Estimates, from a fitted model

Columns: ML-estimated average volume per atom [Å³ per atom]; ML-estimated bulk modulus B [GPa]; ML-estimated Debye temperature [kelvin]; ML-estimated heat conductivity [W/(cm K)]; ML-estimated enthalpy of formation ΔH_f [eV/at.]
Er2Ni2O5: 11.3 167 409 0.0350 -2.71
Na3ErO18N6: 12.8 24.2 282 0.0134 -0.97
K3LuGe3O9: 15.8 63 359 0.0249 -2.38
Ta2FeS6: 19.2 45.1 248 0.074 -0.99
CoSi(BO3)2: 8.8 158 765 0.076 -2.53
PrP4AsO12: 13.9 47.1 379 0.0206 -2.54
Na2Ge2Te5: 32 18.4 139 0.0067 -0.43
Dy4AsBrO8: 14.7 125 368 0.0196 -3.24
LiScAs2H2O8: 11.4 63 453 0.0234 -2.00
AuMn4Al8: 14.8 111 461 0.144 -0.30
NaFeSiB3O8F: 10.8 92 581 0.0398 -2.60
La0.3Er0.7VO4: 13.7 123 393 0.055 -3.17
ZnH14C6Cl4O2: 11.6 10.8 241 0.0150 -0.44
RbAsO2F2: 17.0 22.8 229 0.0143 -2.15
Rb5V2H15C5S19: 18.9 12.7 202 0.0098 -0.47
ScHS: 12.9 99 577 0.089 -1.53